Crystal, Space group, Functional, Bare conduction-electron plasma energy E_p [eV]
Cd₅GaMg₂, Cmcm, ML-DFT (r2SCAN), 6.02
Cu₂PbPt₆, P4₂/mnm, ML-DFT (r2SCAN), 3.74
Zr3Sc2Ag, P-31m, ML-DFT (r2SCAN), 2.74
CCoZr₃, Cmcm, ML-DFT (r2SCAN), 2.27
Pd₂Sc₂Sn, Cmmm, ML-DFT (r2SCAN), 4.36
Ga₂Pd₅Th, P4̄n2, ML-DFT (r2SCAN), 3.30
PdTi₄Zn₅, P4/mmm, ML-DFT (r2SCAN), 3.68
Au₃Sn₅Sr₂, Ibam, ML-DFT (r2SCAN), 3.76
Ga₂N₄Sc₄Ti₅, Pmn2₁, ML-DFT (r2SCAN), 2.54
LaPdAuSi2, I-4m2, ML-DFT (r2SCAN), 5.32
Cs2Y6Cu6Pd2Se3O16, Cmmm, ML-DFT (r2SCAN), 1.84
Sr2Ag4ZnIn3, P-4m2, ML-DFT (r2SCAN), 5.23
O₃Pd₂Pt₄Zr₁₂, P6mm, ML-DFT (r2SCAN), 2.06
GeIn₃Na₂, Cm, ML-DFT (r2SCAN), 3.64
Au8Ru2Pt, Imm2, ML-DFT (r2SCAN), 3.96
Ge₂InTi₂, P4/mbm, ML-DFT (r2SCAN), 2.56